1. BaSe(100)/orthorhombic BiVO₄(010) stack: ML-r²SCAN+rVV10 with HSE06 band edges ΔEv (BaSe relative to BiVO₄) 2.3 eV
2. MgZnSeS [R3m], N on S's site: ML-r²SCAN with HSE06 band edges (remark: further charges may be stable) transition level ε(0/1-) measured from the VBM 0.4 eV
3. amorphous Si41Zr32As27 oxide: ML-r²SCAN+rVV10 (remark: a learned potential made the glass) density (d) 3.6 g cm⁻³
4. monolayer PtSe2 on TiN(100): ML-r²SCAN+rVV10 with HSE06 band edges (remark: this method failed a lab check) barrier height ΦBn 0.5 eV
5. BaCoSbH₂ [Amm2, orthorhombic]: ML-r²SCAN, quasi-harmonic to first order average linear CTE at 300 K (r2SCAN) 16 10⁻⁶/K
6. BaScTe2F [P2/c]: ML-r²SCAN+rVV10 electron band mass 0.6 m0
7. (0001)-oriented TiGeO₃ surface [R3̄, rhombohedral]: ML-r²SCAN+rVV10 E_vac − E_VBM 5.6 eV
8. (101̄4)-oriented AgTbSe₂ surface [R3̄m, rhombohedral], from the bulk band edges: ML-DFT-HSE06 (remark: 4f levels left out) E_vac − E_VBM 5.3 eV
9. GaAs(100) with a ThOS(001) overlayer, coincidence cell 2: ML-r²SCAN+rVV10 (remark: this method failed a lab check) work per unit area to separate the interface into two free surfaces 0.9 J m-2
10. C10H16MoN6 [P-1]: ML-DFT-HSE06 predicted bandgap 2.3 eV
11. (131)-oriented Y₂Hf₃N₆ surface [C2/m, monoclinic], from the bulk band edges: ML-DFT-r2SCAN E_vac − E_VBM 3.9 eV
12. a-Al₂O₃-SiO₂-Sc₂O₃ (28.8 mol% Al₂O₃ and 15.1 mol% Sc₂O₃, balance SiO₂): ML-DFT-r2SCAN (remark: a learned potential made the glass) ΔE_form -3.1 eV per atom
13. CsHS₂O₇ [P312, trigonal]: ML-DFT-r2SCAN static k value 5.0
14. Sc4InTe3 [I4/mmm]: ML-DFT-r2SCAN resistivity ρ at 300 K 32 μΩ·cm
15. AcMo(PO₄)₂ [P3̄, trigonal]: ML-r²SCAN+U electron band mass 9 m0
16. amorphous SiO₂–HfO₂ dielectric stack incorporating an interlayer of titanium oxide: ML-DFT-r2SCAN (remark: a learned potential made the glass; this method failed a lab check; the HfO2 is largely crystalline) ΔVt -0.09 V